- triclinic La8Nb6O32SiW (space group P1), (001)-oriented surface: ML-r2SCAN meta-GGA γ_surf 0.85 J/m2
- GePC3F2 (space group C2/c), (110) surface: ML-r2SCAN+rVV10 γ_surf 0.20 J/m2
- monoclinic N5Nb2Ta (space group C2/m), (021)-oriented surface: ML-r2SCAN meta-GGA γ_surf 1.00 J/m2
- monoclinic BiMg2O6Sr (space group P21/c), (001)-oriented surface: ML-r2SCAN meta-GGA γ_surf 0.81 J/m2
- monoclinic Ba3HfO15Ta4 (space group Pc), (100)-oriented surface: ML-r2SCAN+rVV10 γ_surf 1.25 J/m2
- tetragonal Ba2CuMoO6 (space group I4/mmm), (101)-oriented surface: ML-r2SCAN meta-GGA γ_surf 0.85 J/m2
- rhombohedral AlCuPdSr (space group R3m), (11-20)-oriented surface: ML-r2SCAN meta-GGA γ_surf 1.06 J/m2
- rock-salt gadolinium phosphide, (110)-oriented surface: ML-r2SCAN+rVV10 γ_surf 1.47 J/m2